* Ca₂O(CN₂) in R3̄m, rhombohedral, Cr_Ca defect: ML-r2SCAN with HSE06 band edges (remark: further charges may be stable) (0/+) defect level above the top of the valence band 2.34 eV
* NaLiWO₄ in P4₁22, tetragonal, Mo_O defect: ML-HSE (remark: further charges may be stable) (0/+) defect level above the top of the valence band 4.18 eV
* LaNbO₄(010) (C2/c) grown on GeSe(100) (Pnma): ML-r2SCAN+rVV10 (remark: this method failed a lab check) ideal work of separation 0.43 J/m^2
* WP₅ in P6₃22, hexagonal, P and W on each other's sites, charge: 0: ML-r²SCAN formation energy of a close antisite pair 3.46 eV
* Ba₅Zn₂In₂Sb₄O₅ in I4̄2m, tetragonal: ML-r2SCAN+rVV10 shear modulus μ 30.1 GPa
* amorphous Zr40O60 at 2.292 g/cm³: ML-r²SCAN (remark: a learned potential made the glass) static k value 24.6
* a-Ge₂₃Te₅₉S₁₈: an ML model of a learned potential mass density 4.79 g cm⁻³
* Al in Fm-3m, dilute P solute: ML-r²SCAN solution energy relative to the elemental solute 0.69 eV
* Ti₃PdZn₄ in P4/mmm, tetragonal: ML-r²SCAN enthalpy of formation -0.30 eV atom⁻¹
* (010) Sr₂ScRhO₅ surface in Cmc2₁, orthorhombic, from the bulk band edges: ML-r²SCAN ionization potential (IP) 4.86 eV
* Sr₄ZnBiRh₂ in I4₁md, tetragonal: ML-r2SCAN+rVV10 bulk elastic modulus 40.8 GPa
* GeAs₂O₅ in P1, triclinic: ML-r2SCAN+rVV10 electron band mass 1.27 m_e
* 1L PtSe₂ in contact with RuAl(110): ML-r2SCAN+rVV10 with HSE06 band edges (remark: this method failed a lab check) Schottky barrier to the conduction band 1.11 eV
* (103) CsPd₂S₂ surface in I4/mmm, tetragonal: ML-r²SCAN surface formation energy 0.33 J/m^2
* (0001) CuAuSc₂Al₂ surface in R3̄m, rhombohedral: ML-r²SCAN surface formation energy 1.42 J/m^2
* titanite-type CaAlTaO₅, Ti_Ta defect, in the growth that favours it most: ML-r2SCAN with HSE06 band edges (remark: further charges may be stable) defect formation energy at mid-gap 0.34 eV